Estimates, from a fitted model

Columns: ML-estimated E_g [eV]; ML-estimated formation enthalpy [eV/atom]; ML-estimated microhardness [gigapascals]
SiAg₆Te₀.₇Se₀.₃O₈ = 1.62 -1.0 2.75
LuAs₀.₀₃V₂.₉₇O₉ = 2.69 -2.7 5.6
Ca₇H₁₂F₂ = 3.82 -1.1 3.17
Ca3SiCl2Se4 = 3.14 -1.9 2.27
Zn(BeN)₂ = 3.57 -0.9 11.9
potassium zinc nitride (KZnN) = 1.34 -0.19 4.02
chromium gallium oxide (Cr₁.₉₄Ga₀.₀₆O₃) = 3.27 -2.3 23.4
rubidium lithium vanadium oxide (Rb₀.₉₉Li₀.₀₁V₄O₁₀) (C2/m) = 1.87 -2.4 4.88
Fe0.2Al1.8O3 = 4.18 -3.3 15.3
thallium dysprosium sulfide (TlDyS₂) = 2.01 -1.7 1.75
lithium lanthanum manganese oxide (LiLa₃Mn₂O₇) = 2.93 -3.1 5.5
Ag₂GeSe₁.₇₄S₁.₂₆ = 1.49 -0.26 1.51
cerium copper rhodium selenide (CeCuRhSe₃) = 0.67 -1.1 2.88
OsTe₀.₀₁S₁.₉₉ = 2.03 -0.51 16.9
barium iron gold sulfide (BaFeAuS₃) = 1.10 -1.1 1.72
Cs₁₀Cd₄Ge₄S₁₇ = 3.20 -1.1 1.25